Estimated by a model fitted to DFT

formula  space group  system  functional  result
zinc-blende InP  F-43m  Ba on In's site next to C on In's site  surrogate HSE06  binding energy (positive if they attract) (Ba_In(+1) + C_In(+1) → Ba_In–C_In(+2)) 0.92 eV
corundum Al2O3  #167  migration of the Te_O–V_O pair, q=+2  surrogate r2SCAN  migration barrier 3.25 eV